Rough figures, taken from calculations and perturbed at random

Q: What does approximate HSE06 give for Mg at a site normally held by Hf immediately neighbouring W occupying one Hf site in monoclinic HfO2 (space group P21/c)?
A: The binding energy for all-neutral constituents is 5.43 eV.